Estimates, from a fitted model

For each compound: ML-estimated band-gap energy [eV]; ML-estimated formation enthalpy per atom [eV/atom]
Sn0.69TePb0.31: 0.08, -0.33
CaPrCuS3: 2.29, -1.89
orthorhombic SrNd2O4 (Pnma): 4.91, -3.53
orthorhombic Tl0.32Rb0.68SnI3 (Pnma): 1.80, -0.84
Al1.5Cu1.57Se1.43: 1.52, -0.44
Al0.6In0.4N: 3.23, -0.98
Rb2NaAs: 0.67, -0.45
Ba3Sn0.5Sb2.5Se8: 1.07, -1.15
Ga0.57Al0.43P: 2.36, -0.64
Sn0.76Sb0.24O2: 3.72, -1.90
BaSiSeF: 1.61, -2.26
Ga2LaP3O12: 6.49, -2.78
cubic Li0.1Mg0.9O (Fm-3m): 7.60, -3.06
KPdPO4: 2.26, -2.04
HfS1.74Te0.26: 1.08, -1.66
Ba3Rb2(ZrS4)2: 2.52, -2.05